Rough figures, taken from calculations and perturbed at random

monoclinic HfO2, complex of Ca at a Hf site and substitutional Ca on the Hf sublattice by approximate HSE06 -> energy released by the reaction Ca_Hf(-2) + Ca_Hf(-2) → Ca_Hf–Ca_Hf(-4) -0.42 eV
θ-Al2O3 in C2/m, vacancy of Al next to interstitial H by approximate HSE06 (remark: v_Al–H_i(-4) may not be converged) -> ε(-2/-4) referenced to the valence band edge 6.37 eV
4H-SiC in P63mc, complex of oxygen in place of one carbon atom and substitutional phosphorus on the carbon sublattice by approximate HSE06 -> binding energy of the pair in charge state +1 1.21 eV
wurtzite GaN, interstitial F and Sc substituting for Ga on neighbouring sites by approximate HSE06 (remark: Sc_Ga–F_i(+1) can rearrange into a lower defect; Sc_Ga–F_i can rearrange into a lower defect; the host may rearrange around Sc_Ga–F_i(+1)) -> thermodynamic +1/-1 level above the valence band 0.76 eV
wurtzite AlN in P63mc, carbon in place of one nitrogen atom paired with titanium in place of one aluminum atom by approximate HSE06 -> binding energy of the -1 complex -0.16 eV
monoclinic ZrO2, Sc_Zr-Si_Zr complex by approximate HSE06 (remark: the host may rearrange around Sc_Zr–Si_Zr(+1); the host may rearrange around Sc_Zr–Si_Zr(+2)) -> +2/+1 charge-state transition energy above the VBM 0.52 eV